# Estimates from a network trained on simulations (not first-principles results)

## Mo3AuB3 (Cmcm), (130) surface
ML-BEEF-vdW, on RPBE's structures results
BEEF-vdW hydrogen adsorption energy E_ads: -0.65 eV

## Zr7P8 (P-1), (212) surface
an ML model of the study of adsorption in HSE06+D4 (starting from r2SCAN's structures) results
S adsorption energy (HSE06+D4): -1.27 eV

## ZrTe (P63/mmc), (10-10) surface
ML-RPBE results
RPBE ΔE_ads(*O): -2.00 eV

## NaBaTlSiO4 (No. 19), (001) surface plane
an ML model of the study of adsorption in HSE06 (starting from r2SCAN's structures) results
HSE06 adsorption energy of H2O: -0.72 eV